Formula, Space group, System, Functional, Remark, Result
In3GaO6, R-3, Sn on Ga's site, ML-r2SCAN with HSE06 band edges, further charges may be stable, (1+/0) donor level above the valence band 2.93 eV
Y2O3, Pnma, Mg on Y's site, ML-r2SCAN with HSE06 band edges, further charges may be stable, acceptor ionization energy (0/1−) 0.88 eV
non-crystalline Si14Te69Se17, -, -, ML-HSE, a learned potential made the glass, predicted E_g (without band tails) 1.47 eV
Hg2P2O7·2H2O, #2, lanthanum dopant on a mercury site (La(Hg)), ML-r2SCAN with HSE06 band edges, further charges may be stable, (1+/0) donor level above the valence band 3.26 eV